ML-r2SCAN gives Ta5Si3/ZnO(10-10) an interfacial energy σ of 1.25 J m⁻². ML-r2SCAN predicts that BiSr2ZrO6 in R3 (remark: without LO-TO splitting) has a top zone-centre optical mode of 662 cm^-1. ML-r2SCAN predicts that NiGe on 6H-SiC(0001) has an interfacial energy σ of 1.70 J m⁻². ML-r2SCAN+rVV10 predicts that the single-layer PbI2/1T-TaSe2 interface has an unrelaxed interfacial cleavage energy of 0.21 J m⁻². ML-r2SCAN predicts that Ba2YSbO6 in R-3 has an average electron effective mass of 0.47 mₑ. ML-r2SCAN+rVV10 with HSE06 band edges gives a Rh(100) (Fm-3m)/Ga2AsP(112) (P-4m2) [zincblende (110)] Schottky contact (remark: this method failed a lab check) a Schottky barrier Φn of 0.96 eV. ML-r2SCAN with HSE06 band edges gives a V_S center in Al2Ag2Se3S in P-1 (under the most favorable growth conditions for the defect) (remark: further charges may be stable) a formation energy (EF = Eg/2) of 1.83 eV. ML-r2SCAN predicts that BO2H in P213 has a modulus of elasticity in shear of 21.5 GPa. ML-r2SCAN predicts that Mg6SiIr2Pd3 in P63 has a compression modulus of 111 GPa. ML-r2SCAN+rVV10 with HSE06 band edges gives BeTe(110) (F-43m) on an Ag2SO4(011) (Fddd) substrate a hole barrier from BeTe into Ag2SO4 of 2.16 eV. ML-r2SCAN+rVV10 gives GdKSe4 in P4/nbm (for T = 300 K) a lattice contribution to thermal conductivity in the isotopically pure limit of 2.11 W m⁻¹ K⁻¹. an ML model of a dielectric-dependent hybrid + SOC predicts that the KNbO3/PbHfO3 heterojunction on a (001) LaGaO3 substrate (remark: this method failed a lab check) has an electron barrier from KNbO3 into PbHfO3 of 1.08 eV. ML-r2SCAN+rVV10 predicts that non-crystalline Ge34As16Al37S13 (remark: a learned potential made the glass) has a material density of 4.07 g cm⁻³. an ML model of the study of a defect (r2SCAN, against HSE06's band edges) predicts that an O_i center in Sn2GeO4 in Fd-3m (remark: further charges may be stable) has a ΔEf of the defect at midgap under optimal growth conditions for its formation of 1.21 eV. ML-r2SCAN gives amorphous Al81Y19 oxynitride with 12% N (remark: a learned potential made the glass) an estimated bandgap with tail states of 3.50 eV. ML-r2SCAN predicts that GdCo in Pm-3m has a compression modulus of 69 GPa. ML-r2SCAN+rVV10 predicts that a neutral V_Np center in Np3UK4S8 in R-3m (Np-rich) has a defect formation energy of 2.86 eV. ML-r2SCAN gives non-crystalline 64ZrO2–34.5MgO–1.5La2O3 (mol%) (remark: a learned potential made the glass) a static relative permittivity εr of 20.3. ML-r2SCAN gives Al4Ga7AgW4 (101) in P-42m a specific surface energy of 1.74 J m⁻². ML-r2SCAN+rVV10 predicts that Sr4GeTe5 (001) in I4 has a specific surface energy of 0.41 J m⁻². ML-HSE06 gives Bi2ZnMg2 in Ibam an estimated bandgap energy of 0.00 eV. ML-r2SCAN predicts that the (10-10) surface of Nb3Te4 in P63/m has a specific surface energy of 0.53 J m⁻². ML-r2SCAN predicts that Pt2Al2Si in P-3m1 has an electrical resistivity at 300 K of 8.7 μΩ cm. ML-r2SCAN gives Cr4GaC2 in Cmcm a compression modulus of 158 GPa. an ML model of a learned potential predicts that non-crystalline 67.5SiO2–16.6Y2O3–15.9Ta2O5 (mol%) has a mass density ρm of 4.32 g cm⁻³. ML-r2SCAN+rVV10 gives TlY4B2Te8As (010) in P21 a valence band maximum below the vacuum level of 5.21 eV. ML-r2SCAN+rVV10 with HSE06 band edges gives CaZnF4(001) (I41/a) on a Sm2O2Te(102) (I4/mmm) substrate (remark: 4f levels left out) a hole barrier from CaZnF4 into Sm2O2Te of -5.75 eV. an ML model of a learned potential predicts that amorphous Si81Mg19 oxynitride with 14% N has a mass density ρm of 2.47 g cm⁻³. ML-r2SCAN+rVV10 gives non-crystalline 81SnO2–19La2O3 (mol%) (remark: a learned potential made the glass) a material density of 6.41 g cm⁻³. an ML model of a dielectric-dependent hybrid + SOC gives the PbTiO3/BaTiO3 heterojunction on a (001) SrTiO3 substrate (remark: this method failed a lab check) a hole barrier from PbTiO3 into BaTiO3 of 0.89 eV. ML-HSE06 + SOC gives the InxAl1−xAs (x = 0.125)/InP heterojunction on a (001) InP substrate (remark: this method failed a lab check) a hole barrier from In0.125Al0.875As into InP of 0.12 eV. ML-r2SCAN+rVV10 predicts that amorphous P45Si49Zr6 at 2.538 g/cm³ (remark: a learned potential made the glass) has a Young's modulus of 105 GPa.